Estimated by a model fitted to DFT

With ML-predicted r²SCAN+rVV10, we obtain for FePd (001) (P4/mmm)/FeSn (10-10) (P6/mmm) an ideal work of separation (W_sep) of 3.45 J/m2.